Machine-learning estimates, not calculations

formula  theory  work of separation per unit area [J/m2]
Y₂BiO₂(001)/YRh₂(100) interface  surrogate r2SCAN+rVV10  2.8
TiAlN₂(001) [rock salt (100)]/Co₂AlSi₂(011̄1) interface  surrogate r2SCAN+rVV10  2.3